Provenance: each value below was estimated by a machine-learned model emulating the named method, and none was calculated or measured. Some random noise has been added.

The entry for Al on the Si sublattice at the buried interface of IrGa-covered Si(110) (remark: an idealized interface) records the ML-r²SCAN segregation energy (dopant energy at the best interface site minus that inside the semiconductor) as -2.3 eV.
ML-HSE | the zinc-tungsten pair (Zn_Si–W_i) in silicon (Si) | binding energy (positive if they attract) (between neutral defects) | 2.2 eV
For the first-neighbour pair formed by an added Cu atom on top of the layer and a single P atom replacing Mo in monolayer MoSe2, the neutral complex binding energy at the ML-HSE level of theory is 2.9 eV.
The predicted relaxed work of separation for the Cd(0001)-on-TiO2-terminated BaTiO3(001) interface carrying C at an areal density of 5.3 nm^-2 (remark: not checked against measurements), using ML-r²SCAN, is 0.0 J m-2.
In ML-HSE, the E_b (positive means attraction) for neutral pair from neutral constituents associated with interstitial B next to interstitial vanadium in diamond-cubic Ge (Fd-3m) is 1.9 eV.
The ML-r²SCAN number for the work of separation (relaxed separated slabs minus the joined interface, per unit area, with the impurity on its preferred side) of Ce(001) in contact with Ta2C(01-11) across an interface containing Mn at an areal density of 5.7 nm^-2 (remark: not checked against measurements) is about 3.1 J m-2.
For Ge(Si)-Zr(Si) in 3C-SiC, ML-HSE gives the binding energy (positive if they attract) (between neutral defects) as 0.5 eV.
The ML-HSE functional places the interstitial-to-cluster binding energy for the vacancy-dopant cluster Sn4V in diamond-cubic germanium (#227) after capturing a single Zn interstitial (remark: all defects neutral) at 2.4 eV.
Here the pair binding energy for neutral defects (energy released on pairing) for a complex of a barium substitutional and a zirconium interstitial in Ge is given by ML-HSE as about 2.65 eV.
